Surrogate-model predictions

| compound | space group | system | functional | remark | result |
|---|---|---|---|---|---|
| 2H-MoS2 | - | substitutional sodium impurity at the molybdenum site adjacent to a substitutional silicon impurity at the sulfur site | estimated HSE06 hybrid DFT | shallow levels aren't counted | transition level above valence band (0/-1) 0.55 eV |
| InGaZnO4 | P2/m | substitutional yttrium impurity at the zinc site adjacent to a gallium vacancy defect, ordered alloy | surrogate HSE06 hybrid DFT | shallow levels aren't counted | transition level above valence band (+1/-1) 1.36 eV |
| α-quartz SiO2 | - | copper interstitial adjacent to the copper interstitial | ML-HSE06 hybrid DFT | shallow levels aren't counted | transition level above valence band (+2/0) 4.11 eV |
| θ-Al2O3 | - | substitutional selenium impurity at the oxygen site adjacent to a substitutional yttrium impurity at the aluminum site | ML-estimated HSE06 hybrid DFT | shallow levels aren't counted | transition level above valence band (+4/+3) 0.21 eV |